None of the values below was calculated or measured; each is a machine-learned estimate of what the named method would yield. Some random noise has been added.

The value we adopt for the estimated r2SCAN dopant segregation energy of the TiAl/Si(001) interface with Sn on a host lattice site (remark: an idealized interface) is -0.4 eV.
In this work, the segregation energy (energy change on moving the dopant from inside the semiconductor to its most stable interface site) for the N_i defect at the junction of BaSi and Ge(111) (remark: an idealized interface) at the estimated r2SCAN level is -2.88 eV.
[estimated r2SCAN+rVV10] The separation energy per unit area (after relaxation, impurity kept on the side that minimizes the energy) for caesium chloride-type RuSi(110) coated with TiN(001), with 8.4 atoms of Cl per square nanometre at the boundary (remark: this method has passed no lab check, and failed one on pairs that react) is 1.20 J/m2.
Our estimated HSE06 estimate of the neutral-pair binding energy (positive when the pair is more stable than its separate neutral parts) for Ru occupying one C site immediately neighbouring interstitial Cr in C is about 4.0 eV.
As for one W atom in an interstitial position sitting between the Pd5B2 film and the Si(111) surface (remark: an idealized interface), the segregation energy (negative when the best interface site is more stable than a site inside the semiconductor) with estimated r2SCAN comes out at -2.22 eV.
For the interfacial work of separation (both surfaces relaxed, impurity retained by the one that binds it more strongly) of the Pt(111)/IrO2(110) (rutile structure) interface after the addition of 3.8 atoms of N per square nanometre (remark: not checked against measurements), estimated r2SCAN yields 1.1 J/m2.
For a system consisting of a vacancy decorated with three Al on adjacent substitutional sites in Ge, the estimated HSE06 cluster binding energy (isolated neutral vacancy and dopants minus the neutral cluster) is 1.62 eV.
